compound, functional, remark, result
tetragonal AlInAs₂(100) [zincblende (110)] on a cubic AlAs(110) substrate, ML-r²SCAN+rVV10 with HSE06 band edges, -, ΔEv (AlInAs₂ relative to AlAs) 0.4 eV
amorphous Sc0.6Si0.4O1.7 on Ge, ML-r²SCAN with hybrid band edges, a learned potential made the glass; this method failed a lab check, electron injection barrier 3.3 eV